compound; space group; case; functional; remark; ionization potential [eV]
BaPr2CdO5(112) surface; I4/mcm; from the bulk band edges; ML-r2SCAN; 4f levels left out; 4.8
NaV3O8; C2/m; (001) surface, from the bulk band edges; ML-HSE06; -; 7.6
Ni2MoO5(11-1) surface; C2/m; from the bulk band edges; ML-r2SCAN; -; 6.5
Li8TiO6; P63cm; (11-20) surface, from the bulk band edges; ML-HSE06; -; 6.1
Ba4Ti5Si4O22(20-1) surface; C2/m; from the bulk band edges; ML-r2SCAN; -; 6.7
SrGd2O4; R-3m; (0001) surface, from the bulk band edges; ML-r2SCAN+rVV10; -; 5.5
Ti2CuTeC2O11(010) surface; P2_1/c; from the bulk band edges; ML-r2SCAN; -; 7.0
Rb2Li2SnO4(02-21) surface; R3; from the bulk band edges; ML-HSE06; -; 5.1
LaSb(110) surface; F-43m; from the bulk band edges; ML-r2SCAN+rVV10; -; 4.4
ScCrF6; R-3; (01-12) surface, from the bulk band edges; ML-r2SCAN+U; -; 9.1
orthorhombic perovskite AgNbO3(111) surface; Pbcm; from the bulk band edges; ML-r2SCAN+U; -; 6.4
Sr2Sb2PbO4F10(111) surface; C2/m; from the bulk band edges; ML-r2SCAN; -; 8.5
ZnIn2Se2S2(110) surface; F-43m; from the bulk band edges; ML-r2SCAN; -; 6.4
SrSbF5; Pbcm; (110) surface, from the bulk band edges; ML-HSE06; -; 7.8
TlSr2CoO5; Cmc21; (110) surface, from the bulk band edges; ML-HSE06; -; 5.5
Mo2Se5(10-12) surface; P3; from the bulk band edges; ML-r2SCAN+rVV10; -; 5.4
Na2MnTeO6(121) surface; I4/m; from the bulk band edges; ML-HSE06; -; 7.9
BaCaTi2O6(010) surface; Pmn2_1; from the bulk band edges; ML-r2SCAN; -; 6.1
Nd2Se3; Pnma; (101) surface, from the bulk band edges; ML-r2SCAN; 4f levels left out; 5.4
CsNaNdNbO5(001) surface; P4/nmm; from the bulk band edges; ML-r2SCAN; 4f levels left out; 3.7
CsMn2O3(100) surface; P2_1/m; from the bulk band edges; ML-HSE06; -; 2.5
CaY2O2Se2(10-1) surface; P2/m; from the bulk band edges; ML-HSE06; -; 5.5
Sr2CN2(20-1) surface; C2/m; from the bulk band edges; ML-r2SCAN; -; 2.9
C12H21NO2(110) surface; Cc; from the bulk band edges; ML-HSE06; -; 6.0
Ba3MgSi4O12(010) surface; Cc; from the bulk band edges; ML-r2SCAN; -; 5.4
AcO(OH); P21/m; (10-1) surface, from the bulk band edges; ML-HSE06; -; 5.7
Te2Ru5SeS7(111) surface; P2/c; from the bulk band edges; ML-r2SCAN; -; 5.2
CaHg2CdSe4(102) surface; I-42m; from the bulk band edges; ML-r2SCAN+rVV10; -; 5.8
Ca4Hf3O10(010) surface; Fmm2; from the bulk band edges; ML-r2SCAN; -; 6.0
Y4BiO4I(111) surface; P4/nbm; from the bulk band edges; ML-r2SCAN; -; 3.5
As2Te2O(10-17) surface; R-3m; from the bulk band edges; ML-HSE06; -; 5.0
GaGeTe3(0001) surface; P-31m; from the bulk band edges; ML-r2SCAN+rVV10; -; 5.3